ML-r²SCAN+U predicts that Al3Si6Ni3Te6Pd2 in I4/mmm has a phonon free energy at 298 K of -9 meV atom⁻¹.

ML-r²SCAN gives rhombohedral Cd5 Dy3 Li3 S1 Te10 in R3̄c a phonon free energy at 298 K of -57 meV atom⁻¹.

ML-r²SCAN gives orthorhombic O4 Se3 Y4 in Amm2 a phonon free energy at 298 K of 6 meV atom⁻¹.

ML-r²SCAN gives CuAl2S4 in Cmm2 a phonon free energy at 298 K of 7 meV atom⁻¹.

ML-r²SCAN+U+rVV10 predicts that monoclinic Ca1 I2 in C2/m has a phonon free energy at 298 K of -68 meV atom⁻¹.

ML-r²SCAN predicts that YCrAs3 in C2/c has a phonon free energy at 298 K of -28 meV atom⁻¹.

ML-r²SCAN gives RbCrHfS4 in Cm a phonon free energy at 298 K of -12 meV atom⁻¹.

ML-r²SCAN predicts that zircon-type EuVO₄ has a phonon free energy at 298 K of 39 meV atom⁻¹.